Estimated by a model fitted to DFT

monoclinic ZrO2, substitutional arsenic on the zirconium sublattice paired with lanthanum at a zirconium site by ML-estimated HSE06 (remark: shallow levels aren't counted) → -2/-4 ionization level above the VBM 4.77 eV
beta-Ga2O3, Al_Ga-Fe_i complex by ML-estimated HSE06 (remark: shallow levels aren't counted) → +2/+1 level, VBM-referenced 2.08 eV
3C-SiC, Be occupying one Si site and Bi substituting for Si side by side by surrogate HSE06 (remark: shallow levels aren't counted) → energy of the +1/0 transition above the valence band top 0.01 eV
wurtzite GaN, substitutional Ti on the Ga site and the Fe-on-Ga substitution side by side by surrogate HSE06 (remark: shallow levels aren't counted) → +1/0 ionization level above the VBM 2.11 eV
wurtzite BeO, S at a site normally held by O with a single F atom replacing O as its nearest neighbour by estimated HSE06 (remark: shallow levels aren't counted) → location of ε(+2/+1) above the valence band edge 0.79 eV
monoclinic HfO2, interstitial Na atom as a nearest neighbour of an interstitial O atom by ML-estimated HSE06 (remark: shallow levels aren't counted) → +1/-1 level, VBM-referenced 2.14 eV
α-Al2O3 in R-3c, P on O's site next to interstitial F by ML-HSE06 (remark: shallow levels aren't counted) → ε(+2/+1) − E_V 2.67 eV
2H-AlN, single B atom replacing Al paired with the Fe_Al substitutional defect at nearest-neighbour distance by ML-estimated HSE06 (remark: shallow levels aren't counted) → ε(0/-1) referenced to the valence band edge 3.3 eV
InGaZnO4 in P2/m, Sr_Ga substitutional defect with Li at a site normally held by Zn as its nearest neighbour, an ordered alloy by ML-HSE06 (remark: shallow levels aren't counted) → position of the 0/-1 level above the VBM 0.91 eV
α-quartz SiO2 in P3221, Cu at an interstitial site adjacent to the Si monovacancy by ML-predicted HSE06 (remark: shallow levels aren't counted) → transition level above valence band (+1/0) 2.57 eV
silicon, Se_Si-K_i complex by ML-estimated HSE06 (remark: shallow levels aren't counted) → transition level above valence band (+1/0) 1.11 eV
Hf0.5Zr0.5O2 in hafnia's polar orthorhombic form, with Hf and Zr in alternate (001) planes, Sc at a site normally held by Hf and Ta substituting for Zr side by side by surrogate HSE06 (remark: shallow levels aren't counted) → -1/-2 level relative to the VBM 5.28 eV
β-Si3N4 in P63/m, Ba on the Si sublattice as a nearest neighbour of the Te-on-N substitution by ML-HSE06 (remark: shallow levels aren't counted) → +1/0 ionization level above the VBM 1.78 eV
zinc-blende InP, nearest-neighbour pair of one Cl atom in an interstitial position and a vacant P site by ML-HSE06 (remark: shallow levels aren't counted) → (+2/0) level measured from the valence band maximum 0.63 eV
fluorite CaF2, Si at a site normally held by Ca adjacent to Y substituting for Ca by ML-predicted HSE06 (remark: shallow levels aren't counted) → E(-1/-3) − E_VBM 8.99 eV
BN in F-43m, Ga_N-Ta_B pair by estimated HSE06 (remark: shallow levels aren't counted) → transition level above valence band (-1/-2) 5.46 eV